## monoclinic GaIn3Al2O6 (space group Cm)
ML-r2SCAN+rVV10 results
bulk modulus: 83 GPa

## monoclinic GaNb2Zr4Te9 (space group C2/m)
ML-r2SCAN+rVV10 results
bulk modulus: 46.3 GPa

## K2Ti2Ta5Ga10 (space group I4/mmm)
ML-r2SCAN meta-GGA results
bulk modulus: 55 GPa

## triclinic ordered Ta0.25Nb1.75V5Rh5 (space group P1)
ML-r2SCAN meta-GGA results
bulk modulus: 223 GPa

## tetragonal Ga8V8TiSb7 (space group P4mm)
ML-r2SCAN+rVV10 results
bulk modulus: 116 GPa

## tetragonal Ga4BN5 (space group P-4m2)
ML-r2SCAN meta-GGA results
bulk modulus: 218 GPa

## tetragonal CdCu5P (space group P4/mmm)
ML-r2SCAN meta-GGA results
bulk modulus: 127 GPa

## Si3W2S2O16 (space group Pc)
ML-r2SCAN meta-GGA results
bulk modulus: 38.4 GPa